{"compound": "Pr2Bi4Te3S6", "space_group": "Fd-3", "method": "ML-HSE06 hybrid DFT", "electronic zero-frequency reflectivity R(0)": 0.302}
{"compound": "CaAl2O4", "space_group": "C2", "method": "ML-HSE06 hybrid DFT", "electronic zero-frequency reflectivity R(0)": 0.0601}
{"compound": "Ba2 Cu2 S1 Se2", "space_group": "C2/m, No. 12", "method": "ML-HSE06 hybrid DFT", "electronic zero-frequency reflectivity R(0)": 0.187}
{"compound": "Co1 S5 Sc1 Si1 Tl1", "space_group": "P-1, No. 2", "method": "ML-HSE06 hybrid DFT", "electronic zero-frequency reflectivity R(0)": 0.173}